# Approximate values from a learned model for real and hypothetical materials (not simulated directly)

[ML-r2SCAN+rVV10] Pd(001)/Mo-terminated Mo2B(001) interface (remark: this method failed a lab check): angle of contact = 0 °